Surrogate-model predictions

With ML-predicted HSE, we obtain for Sb_Si–S_Si in 3C-SiC [No. 216] a pair binding energy for (S_Si–Sb_Si)⁺² from S_Si⁺¹ + Sb_Si⁺¹ (> 0 is attractive) of -0.35 eV.
With estimated HSE, we obtain for Kᵢ–Te_O in ferroelectric orthorhombic HfO₂ a pair binding energy for (Te_O–Kᵢ)⁻³ from Te_O⁻² + Kᵢ⁻¹ (> 0 is attractive) of 0.65 eV.
Calculations on V_O–Be_Zr in HfZrO₄ [No. 7] (modeled as an ordered alloy) with ML-estimated HSE yield a pair binding energy for neutral pair from neutral constituents (> 0 is attractive) of 7.03 eV.
Calculations on Liᵢ–Zn_Zr in monoclinic ZrO₂ with ML-predicted HSE yield a pair binding energy for neutral pair from neutral constituents (> 0 is attractive) of 4.89 eV.
With surrogate HSE, we obtain for Nᵢ–Zr_Ga in monoclinic Ga₂O₃ (remark: shallow levels aren't counted) a (+3/+2) thermodynamic transition level above the valence band edge of 0.76 eV.